Estimated by a model fitted to DFT

{"compound": "beta-Ga2O3", "system": "substitutional Lu on the Ga site paired with the Ni_i defect at nearest-neighbour distance", "method": "ML-estimated HSE06", "binding energy (positive if they attract) (Lu_Ga(0) + Ni_i(+2) → Lu_Ga–Ni_i(+2)) [eV]": 0.02}
{"compound": "α-Al2O3", "system": "F_O substitution next to interstitial Cu", "method": "ML-predicted HSE06", "binding energy (positive if they attract) (F_O(+1) + Cu_i(+3) → F_O–Cu_i(+4)) [eV]": -1.16}
{"compound": "rutile TiO2", "system": "S on the O site paired with substitutional W on the Ti sublattice", "method": "ML-estimated HSE06", "charge-neutral pair binding energy [eV]": 0.19}
{"compound": "monoclinic HfO2", "system": "extra, interstitial Fe atom beside a Sc_Hf substitution", "method": "ML-HSE06", "remark": "shallow levels aren't counted", "ε(+2/+1) referenced to the valence band edge [eV]": 2.14}
{"compound": "4H-SiC", "system": "nearest-neighbour pair of the Ga-on-Si substitution and the Cl_i defect", "method": "ML-estimated HSE06", "binding energy (positive if they attract) (between neutral defects) [eV]": 3.75}
{"compound": "diamond cubic Si", "system": "P at a site normally held by Si adjacent to an extra Cu atom between lattice sites", "method": "surrogate HSE06", "energy gain upon P_Si(+1) + Cu_i(+1) → P_Si–Cu_i(+2) [eV]": -0.46}
{"compound": "diamond", "system": "single Mn interstitial paired with one Al atom in place of a host C atom at nearest-neighbour distance", "method": "surrogate HSE06", "neutral complex dissociation energy [eV]": 5.17}
{"compound": "SiGe", "space_group": "F-43m", "system": "interstitial Cr atom in charge state +2, ordered zinc-blende", "method": "estimated r2SCAN", "migration barrier [eV]": 0.77}
{"compound": "bixbyite In2O3", "system": "one C atom in an interstitial position with the Mo-on-In substitution as its nearest neighbour", "method": "ML-estimated HSE06", "binding energy (Fermi level at mid-gap) [eV]": -2.12}
{"compound": "wurtzite AlN", "system": "one C atom in an interstitial position in the first coordination shell of substitutional Se on the N site", "method": "ML-predicted HSE06", "remark": "shallow levels aren't counted", "+1/0 thermodynamic level (from VBM) [eV]": 3.06}
{"compound": "bcc W", "system": "Cl_W with a neighbouring V_W", "method": "surrogate r2SCAN", "migration barrier [eV]": 1.81}
{"compound": "hexagonal BN", "system": "Mn on B's site next to interstitial Ni", "method": "ML-predicted HSE06", "remark": "shallow levels aren't counted", "location of ε(-1/-2) above the valence band edge [eV]": 5.29}
{"compound": "InGaZnO4", "space_group": "P2/m", "system": "Mg substituting for Zn as a nearest neighbour of Ta on the Zn sublattice, an ordered alloy", "method": "ML-predicted HSE06", "binding energy (positive if they attract) (between neutral defects) [eV]": 0.06}
{"compound": "monoclinic ZrO2", "system": "one Be atom in place of a host Zr atom directly beside Si occupying one Zr site", "method": "ML-HSE06", "remark": "shallow levels aren't counted", "position of the -3/-4 level above the VBM [eV]": 5.2}
{"compound": "Si2N2O", "space_group": "Cmc21", "system": "C on N's site next to Sc on Si's site", "method": "estimated HSE06", "binding energy of the pair in charge state -2 [eV]": -1.34}
{"compound": "beta-Si3N4", "space_group": "P63/m", "system": "Sb_Si-Be_i pair", "method": "surrogate HSE06", "binding energy with the Fermi level at the valence band's top [eV]": -1.29}
{"compound": "HfZrO4", "space_group": "Pc", "system": "B on the Zr sublattice directly beside Zn at a site normally held by Zr, an ordered alloy", "method": "surrogate HSE06", "remark": "shallow levels aren't counted", "-3/-5 charge-state transition energy above the VBM [eV]": 5.47}
{"compound": "2H-MoS2", "system": "Li on Mo's site next to a vacancy of Mo", "method": "surrogate HSE06", "binding energy (positive if they attract) (Li_Mo(0) + v_Mo(-1) → Li_Mo–v_Mo(-1)) [eV]": 2.14}
{"compound": "bulk 2H-WS2", "system": "Sn in place of one W atom beside a Ca atom occupying a W site", "method": "ML-predicted HSE06", "binding energy (positive if they attract) (between neutral defects) [eV]": 0.79}
{"compound": "α-quartz SiO2", "system": "complex of Al on the Si sublattice and an interstitial O atom at nearest-neighbour separation", "method": "ML-HSE06", "remark": "shallow levels aren't counted", "0/-1 ionization level above the VBM [eV]": 2.78}
{"compound": "hexagonal La2O3", "space_group": "P-3m1", "system": "nearest-neighbour pair of Ti at a site normally held by La and the Te_O substitutional defect", "method": "surrogate HSE06", "remark": "shallow levels aren't counted", "ε(-1/-2) referenced to the valence band edge [eV]": 5.29}
{"compound": "ceria (CeO2)", "system": "Sn_Ce substitutional defect in the first coordination shell of Be substituting for Ce", "method": "surrogate HSE06", "binding energy for all-neutral constituents [eV]": 0.58}
{"compound": "germanium", "system": "K on Ge's site next to interstitial Co", "method": "ML-predicted HSE06", "remark": "shallow levels aren't counted", "transition level above valence band (0/-1) [eV]": 0.49}
{"compound": "CdTe", "space_group": "F-43m", "system": "-1 state of mobile interstitial P, zinc-blende", "method": "estimated r2SCAN", "migration enthalpy [eV]": 0.68}
{"compound": "α-GaN", "system": "V_Ga defect paired with a single Li atom replacing Ga at nearest-neighbour distance", "method": "ML-predicted HSE06", "binding energy (positive if they attract) (Li_Ga(-2) + v_Ga(-2) → Li_Ga–v_Ga(-4)) [eV]": -1.28}
{"compound": "bulk 2H-WSe2", "system": "P_W-Sr_W pair", "method": "ML-HSE06", "remark": "shallow levels aren't counted", "position of the +1/0 level above the VBM [eV]": 0.16}
{"compound": "zinc-blende GaAs", "system": "interstitial Co next to interstitial Mn", "method": "surrogate HSE06", "energy lowering upon pairing, Co_i(+1) + Mn_i(0) → Co_i–Mn_i(+1) [eV]": 0.28}
{"compound": "ZrSiO4", "space_group": "I41/amd", "system": "substitutional Re on the Zr sublattice paired with a Te atom occupying an O site", "method": "estimated HSE06", "remark": "shallow levels aren't counted", "transition level above valence band (+2/+1) [eV]": 2.77}
{"compound": "zinc-blende BAs", "system": "single B vacancy paired with W on the B sublattice at nearest-neighbour distance", "method": "ML-predicted HSE06", "remark": "shallow levels aren't counted", "ε(-1/-2) measured down from the conduction band edge [eV]": 0.08}
{"compound": "cubic Y2O3", "space_group": "Ia-3", "system": "In on Y's site next to Mn on Y's site", "method": "ML-HSE06", "remark": "shallow levels aren't counted", "depth of the +1/0 level below the CBM [eV]": 3.9}
{"compound": "orthorhombic YF3", "system": "S_int(-2)", "method": "surrogate r2SCAN", "diffusion barrier [eV]": 1.12}
{"compound": "LiTaO3", "space_group": "R3c", "system": "vanadium migration by the interstitial mechanism, rhombohedral, charge +2", "method": "surrogate r²SCAN", "migration barrier [eV]": 2.14}